Surrogate-model predictions

| Compound | Space group | Case | Method | Result |
|---|---|---|---|---|
| fluorite CaF2 | - | interstitial Si atom carrying total charge +2 | ML-predicted HSE06 | kinetic barrier to long-range diffusion 1.52 eV |
| θ-Al2O3 | - | mobile interstitial Mn in the +1 charge state | ML-r2SCAN | migration barrier 0.43 eV |
| 3C-SiC | - | interstitially diffusing Ca with charge +2 | ML-estimated r2SCAN | migration enthalpy 2.27 eV |
| bixbyite Sc2O3 | - | F atom at an interstitial site with charge -1 | surrogate HSE06 | migration enthalpy 1.54 eV |
| AlAs | - | +1 state of Sn(i), zinc-blende | ML-predicted r2SCAN | activation energy for migration 1.22 eV |
| rhombohedral YOF | - | Ta_Y with a neighbouring V_Y in the -1 charge state | surrogate HSE06 | migration barrier 3.44 eV |
| TiO2 | - | interstitially diffusing F [-1], anatase | ML-r2SCAN | hopping barrier for long-range diffusion 0.58 eV |
| NiSi | Pnma | vacancy-assisted W on Si sites (with V_Si), orthorhombic | ML-r2SCAN | migration barrier 1.81 eV |
| HfO2 | P21/c | mobile interstitial Br in the +3 charge state, monoclinic | ML-predicted HSE06 | migration barrier 2.5 eV |
| GaP | F-43m | O substituting P and migrating via a P vacancy [0], zinc-blende | estimated r2SCAN | migration barrier 2.75 eV |
| rutile GeO2 | - | Sb_i(+3) | ML-predicted r2SCAN | kinetic barrier to long-range diffusion 1.76 eV |
| TiC | - | vacancy-mediated In_Ti (V_Ti partner), rock-salt | surrogate r2SCAN | migration energy 4.77 eV |